# Properties predicted by machine learning for materials that may not exist (not calculations)

Ni1 Pd1 Th1 (P-62m, #189) by ML-DFT-r2SCAN -> estimated band gap 0.00 eV
Fe1 O8 V2 Y1 (I-4m2, #119) by ML-DFT-r2SCAN -> hole mass 4.1 mₑ